{"formula": "SbOF(100) surface", "sg": "Pnma, No. 62", "xc": "ML-r2SCAN+rVV10", "ionization potential (IP) [eV]": 5.96}
{"formula": "Y2Mg2AlAsCN2(01-12) surface", "sg": "R3, No. 146", "xc": "ML-r2SCAN", "ionization potential (IP) [eV]": 3.56}
{"formula": "C15H15ClO6(100) surface", "sg": "P2_1, No. 4", "xc": "ML-r2SCAN+rVV10", "ionization potential (IP) [eV]": 5.61}
{"formula": "C6H4Cl3N(001) surface", "sg": "P2_1, No. 4", "xc": "ML-r2SCAN+rVV10", "ionization potential (IP) [eV]": 6.10}
{"formula": "Ra4PuAs2Br2Cl4", "sg": "P-1", "case": "(010) surface", "xc": "ML-r2SCAN", "ionization potential (IP) [eV]": 3.70}
{"formula": "TiO2(131) surface", "sg": "Cmcm, No. 63", "xc": "ML-r2SCAN", "ionization potential (IP) [eV]": 7.47}
{"formula": "CrNbO5", "sg": "Pbcm", "case": "(001) surface", "xc": "ML-r2SCAN+rVV10", "ionization potential (IP) [eV]": 7.35}
{"formula": "YAgSe2(0001) surface", "sg": "P-3m1, No. 164", "xc": "ML-r2SCAN", "ionization potential (IP) [eV]": 5.08}
{"formula": "La2ZrO5", "sg": "Pnma", "case": "(101) surface", "xc": "ML-r2SCAN", "ionization potential (IP) [eV]": 5.44}
{"formula": "ZrBr2(1-10) surface", "sg": "P-1, No. 2", "xc": "ML-r2SCAN+rVV10", "ionization potential (IP) [eV]": 4.28}
{"formula": "Gd3SbO7(021) surface", "sg": "Cmcm, No. 63", "xc": "ML-r2SCAN", "ionization potential (IP) [eV]": 5.99}
{"formula": "KLi6VO6(0001) surface", "sg": "R-3m, No. 166", "xc": "ML-r2SCAN", "ionization potential (IP) [eV]": 2.49}